All results below come from a machine-learned surrogate that estimates what the named method would give; none is a calculation or measurement. Some random noise has been added.

The ML-predicted HSE06 prediction for the defect binding energy (pair and separate parts all uncharged, positive means bound) of one vanadium atom in an interstitial position and substitutional Zn on the In site on neighbouring sites in bixbyite In2O3 is 3.9 eV.
In the ML-predicted HSE06 description of the first-neighbour pair formed by the Na-on-Si substitution and one Cd atom in place of a host Si atom in Si3N4 (P63/m), the pair dissociation energy (energy needed to split the neutral pair into isolated neutral defects) is 1.54 eV.
If you need the dopant segregation energy for Se on a host lattice site sitting between the HfNi2Si2 film and the Si(111) surface (remark: an idealized interface), ML-predicted r2SCAN gives about -2.8 eV.
The ML-predicted r2SCAN number for the separation energy per unit area (after relaxation, impurity kept on the side that minimizes the energy) of Mo(110) on β-gallia-type Ga2O3(100) with a sheet density of 8.5e14 H atoms per cm² where the two meet (remark: not checked against measurements) is 0.2 J/m².
Using ML-predicted HSE06, we find that the association energy (energy released on pairing, with all species neutral) for ZnS (F-43m) containing the Mo_i defect and the Fe interstitial as nearest neighbours is about 2.4 eV.
System: the first-neighbour pair formed by a single Ag interstitial and Cr at an interstitial site in SiGe; functional: ML-predicted HSE06; neutral-state binding energy: 0.4 eV.
For B-ended aluminium diboride-type NbB2(0001) coated with Pb(001), with H at an areal density of 11.0 nm^-2 at the boundary (remark: this method has passed no lab check, and failed one on pairs that react), the interfacial work of separation expected from ML-predicted r2SCAN+rVV10 is about 0.4 J/m2.
Modelling the Na(110)/Ru-ended caesium chloride-type RuSi(111) interface after the addition of Cl at an areal density of 10.9 nm^-2 (remark: this method has passed no lab check, and failed one on pairs that react) with ML-predicted r2SCAN+rVV10, one finds that the relaxed adhesion energy (work per area to split the interface, minimized over which surface keeps the impurity) is about 0.8 J/m².
The ML-predicted HSE06 functional places the neutral binding energy (referenced to the two isolated neutral defects, positive if pairing is favoured) for a pair of adjacent defects in rutile GeO2 comprising one N atom in place of a host O atom and one F atom in an interstitial position at about 2.76 eV.
With exchange and correlation described by ML-predicted HSE06, the binding energy (cost of moving the two defects far apart, all species neutral) for a single vanadium interstitial adjacent to the Fe_i defect in Si is about 1.4 eV.
For a complex of the Nb interstitial and interstitial B at nearest-neighbour separation in Ge (Fd-3m), the ML-predicted HSE06 pair dissociation energy (energy needed to split the neutral pair into isolated neutral defects) is 2.0 eV.
